{"compound": "NaTaO3(120)–NiAl(110) interface", "method": "ML-r2SCAN+rVV10", "remark": "this method failed a lab check", "work of separation [J/m²]": 0.80}
{"compound": "CoAl(110) on YVO4(110) (zircon structure)", "method": "ML-r2SCAN+rVV10", "remark": "this method failed a lab check", "work of separation [J/m²]": 1.03}
{"compound": "LaAu2Sn2", "space_group": "No. 191", "method": "ML-r2SCAN meta-GGA", "remark": "without LO-TO splitting", "highest zone-center phonon [cm⁻¹]": 165}
{"compound": "a-Al2O3 with a crystalline HfAlC2 overlayer, with 4.5 interfacial O atoms per nm²", "method": "ML-r2SCAN meta-GGA", "remark": "a learned potential made the glass; this method failed a lab check", "effective work function [eV]": 3.78}
{"compound": "SrMg2N2(0001) contacted by Zr3Al3C5(0001)", "method": "ML-r2SCAN+rVV10 with HSE06 band edges", "remark": "this method failed a lab check", "electron barrier [eV]": 0.98}
{"compound": "ZnSe(110) on top of cubic PbTiO3(100)", "method": "ML-r2SCAN+rVV10", "remark": "this method failed a lab check", "work of separation [J/m²]": 0.53}
{"compound": "Rh3Mo on amorphous HfO2 with 4.5 O/nm² between them", "method": "ML-r2SCAN meta-GGA", "remark": "a learned potential made the glass; this method failed a lab check", "effective work function [eV]": 5.06}
{"compound": "Ba2Ag2HgO2Se2", "space_group": "No. 139", "system": "v(Ag)^{0}, silver chemical potential at its upper limit", "method": "ML-r2SCAN meta-GGA", "formation energy [eV]": 0.48}
{"compound": "LaOBr(001)–TiN(001) interface", "method": "ML-r2SCAN+rVV10", "remark": "this method failed a lab check", "work of separation [J/m²]": 0.32}
{"compound": "ZrNiP", "space_group": "No. 62", "method": "ML-GGA-PBEsol", "shear modulus [GPa]": 99}
{"compound": "C7H8AgN3O4", "space_group": "No. 2", "method": "ML-r2SCAN meta-GGA", "electronic permittivity by r2SCAN": 3.03}
{"compound": "Ba2MgAg6La", "space_group": "R-3m", "method": "ML-r2SCAN meta-GGA", "estimated band gap [eV]": 0.00}
{"compound": "Ta5Sn6IrO25", "space_group": "No. 4", "method": "ML-r2SCAN meta-GGA", "mean linear thermal expansion at 300 K [ppm/K]": 3.6}
{"compound": "Ge/In0.0625Al0.9375P0.125Sb0.875 heterojunction grown on AlAs0.0625Sb0.9375(110)", "method": "ML-HSE06 with spin–orbit coupling", "remark": "this method failed a lab check", "hole barrier from the first layer into the second [eV]": 0.62}
{"compound": "CoAs", "space_group": "No. 129", "method": "ML-r2SCAN+rVV10", "formation energy [eV per atom]": -0.06}
{"compound": "rhombohedral Al2O3(0001) contacted by Pt2Si(112)", "method": "ML-r2SCAN+rVV10 with HSE06 band edges", "remark": "this method failed a lab check", "electron barrier [eV]": 5.32}